Machine-learning estimates, not calculations

Calculations on the bcc Cs (100)/cubic MgPd (110) interface with ML-predicted r2SCAN+rVV10 yield an ideal work of separation of 0.68 J m⁻².
With ML-predicted r2SCAN+rVV10, we obtain for the cubic GaSb (100)/β-PbF2 (110) interface an ideal work of separation of 0.63 J m⁻².